## ZrPdAg [P4/nmm]
ML-r²SCAN results
shear-wave speed c<sub>s</sub>: 2.33 km s⁻¹

## Zr<sub>2</sub>ScAl<sub>6</sub>Ge<sub>6</sub> [P-3m1]
ML-r²SCAN results
inverse volume compressibility: 92 GPa

## HfB<sub>4</sub>Mo<sub>2</sub>Os<sub>3</sub> [I4/mmm]
ML-r²SCAN results
modulus of elasticity: 426 GPa

## ZnNiW<sub>2</sub>O<sub>8</sub> [P1], T/K = 300
ML-r2SCAN+U results
lattice thermal conductivity along [001]: 4.6 W/m·K